Estimated by a model fitted to DFT

[estimated r2SCAN+rVV10] film of cubic YSb(100) on cubic ThSe(100): work of separation = 1.01 J/m²
[estimated r2SCAN+rVV10] film of cubic Nb(100) on cubic V₃Si(100): work of separation = 4.68 J/m²
[estimated r2SCAN+rVV10] film of trigonal Ag₂F(011̄1) on cubic TiTc(100): work of separation = 3.02 J/m²
[estimated r2SCAN+rVV10] film of hexagonal Pt₂Si₃(0001) on hexagonal BaAgP(0001) (remark: this method failed a lab check: work of separation): work of separation = 0.86 J/m²
[estimated r2SCAN+rVV10] film of hexagonal MoN(101̄0) on hexagonal NbN(101̄2): work of separation = 4.64 J/m²
[estimated r2SCAN+rVV10] film of orthorhombic CdP₂(100) on cubic CuCl(100): work of separation = 0.93 J/m²
[estimated r2SCAN+rVV10] interface between Sr(111) and corundum-type Al₂O₃(0001) (remark: this method failed a lab check: a work of adhesion's change between two substrates): work of separation = 1.54 J/m²
[estimated r2SCAN+rVV10] film of cubic K₂PtCl₆(100) on rhombohedral BaSiF₆(101̄0): work of separation = 0.47 J/m²
[estimated r2SCAN+rVV10] Ba(110) on TiN(001) (rock salt structure) (remark: this method has passed no lab check, and failed one on pairs that react): work of separation = 0.93 J/m²
[estimated r2SCAN+rVV10] Pm-3m ZrIr3(111) on R-3m Bi2Te3(0001) (remark: this method failed a lab check: work of separation): work of separation = 1.74 J/m²
[estimated r2SCAN+rVV10] film of monoclinic NbSe₃(001) on tetragonal SrZnF₄(101) (remark: this method failed a lab check: work of separation): work of separation = 0.49 J/m²
[estimated r2SCAN+rVV10] interface between Sn(100) and B-terminated MgB₂(101̄4) (remark: this method has passed no lab check, and failed one on pairs that react): work of separation = 1.33 J/m²
[estimated r2SCAN+rVV10] Fm-3m LaS(100) on Pnma Sb2S3(100) (remark: this method failed a lab check: work of separation): work of separation = 1.19 J/m²
[estimated r2SCAN+rVV10] film of cubic TaN(100) on orthorhombic HfSi₂(010): work of separation = 2.7 J/m²
[estimated r2SCAN+rVV10] film of cubic CsHgF₃(100) on rhombohedral ScCl₃(0001): work of separation = 0.27 J/m²
[estimated r2SCAN+rVV10] film of trigonal Ti₂O(0001) on tetragonal Cu₂HgGeS₄(110) (remark: this method failed a lab check: work of separation): work of separation = 3.51 J/m²